Machine-learning estimates, not calculations

crystal & functional & remark & result \\
\hline
Rh(001) on TiO2(101) (rutile structure) & ML-estimated r2SCAN+rVV10 & this method failed a lab check: a work of adhesion's change between two substrates & reversible work per unit area to separate the interface into two free surfaces 1.85 J/m2 \\
Fm-3m NbN(100) on F-43m Li2AgSb(100) & ML-estimated r2SCAN+rVV10 & this method failed a lab check: work of separation & work per unit area to separate the interface into two free surfaces 1.05 J/m2 \\
SnSe(100) [Pnma] covered by Ta$_2$Ni(101) & ML-estimated r2SCAN+rVV10 & this method failed a lab check: work of separation & work per unit area to separate the interface into two free surfaces 2.59 J/m2 \\
Re(0001) on SiO2(111) (α-cristobalite structure) & ML-estimated r2SCAN+rVV10 & this method failed a lab check: a work of adhesion's change between two substrates & reversible work per unit area to separate the interface into two free surfaces 1 J/m2 \\
Au(111) covered by Ni$_2$In$_3$(10-10) & ML-estimated r2SCAN+rVV10 & - & work per unit area to separate the interface into two free surfaces 2.31 J/m2 \\
P63/mmc WSe2(0001) on P21/c Ag2SiS3(10-1) & ML-estimated r2SCAN+rVV10 & - & work per unit area to separate the interface into two free surfaces 0.25 J/m2 \\
HfSiS(001) covered by RhTe(10-11) & ML-estimated r2SCAN+rVV10 & - & work per unit area to separate the interface into two free surfaces 0.85 J/m2 \\
Ba$_3$V$_2$O$_8$(01-12) covered by ZrTe$_3$(10-1) & ML-estimated r2SCAN+rVV10 & this method failed a lab check: work of separation & work per unit area to separate the interface into two free surfaces 0.68 J/m2 \\
YPt$_2$(111) covered by VIr$_3$(111) & ML-estimated r2SCAN+rVV10 & - & work per unit area to separate the interface into two free surfaces 4.32 J/m2 \\
Li$_2$ZrF$_6$(10-11) covered by α-W(110) & ML-estimated r2SCAN+rVV10 & this method failed a lab check: work of separation & work per unit area to separate the interface into two free surfaces 0.39 J/m2 \\
NaF(100) covered by Ta(110) & ML-estimated r2SCAN+rVV10 & this method failed a lab check: work of separation & work per unit area to separate the interface into two free surfaces 0.48 J/m2 \\
Im-3m Cs(100) on P4/nmm BiOI(001) & ML-estimated r2SCAN+rVV10 & this method failed a lab check: work of separation & work per unit area to separate the interface into two free surfaces 0.68 J/m2 \\